Machine-learning estimates, not calculations

* Al(111) on top of AlInAs<sub>2</sub>(100) [zincblende (110)]: ML-estimated r2SCAN+rVV10 (remark: this method failed a lab check: work of separation) separation work 1 J m⁻²
* Nb<sub>2</sub>C(201) on top of CaAg(010): ML-estimated r2SCAN+rVV10 separation work 2.1 J m⁻²
* Ti-terminated Ti<sub>2</sub>AlC(0001) with a Co(0001) overlayer: ML-estimated r2SCAN+rVV10 (remark: this method has passed no lab check, and failed one on pairs that react) ideal work of separation (W<sub>sep</sub>) 4.8 J m⁻²
* Im-3m Mo(100) on R-3m Y2C(0001): ML-estimated r2SCAN+rVV10 separation work 2.8 J m⁻²
* I4/mmm TiH2(112) on I4/mmm La2BiO2(103): ML-estimated r2SCAN+rVV10 separation work 1.6 J m⁻²
* GaSb(110) on top of SrO(100): ML-estimated r2SCAN+rVV10 separation work 0.4 J m⁻²
* Sn(100) on top of Si(110): ML-estimated r2SCAN+rVV10 (remark: this method failed a lab check: work of separation) separation work 1.7 J m⁻²
* Hf<sub>5</sub>Te<sub>4</sub>(100) on top of V<sub>2</sub>AlC(0001): ML-estimated r2SCAN+rVV10 separation work 2.1 J m⁻²
* Ba<sub>2</sub>PbO<sub>4</sub>(112) on top of ThSiO<sub>4</sub>(100): ML-estimated r2SCAN+rVV10 separation work 1.7 J m⁻²
* CuAl<sub>2</sub>(211) on top of TiRu(111): ML-estimated r2SCAN+rVV10 separation work 4.6 J m⁻²
* Si(100) on top of cubic LaAlO<sub>3</sub>(100): ML-estimated r2SCAN+rVV10 separation work 2.4 J m⁻²
* Pm-3m TiRe(110) on Pm-3m NdCd(110): ML-estimated r2SCAN+rVV10 separation work 3.2 J m⁻²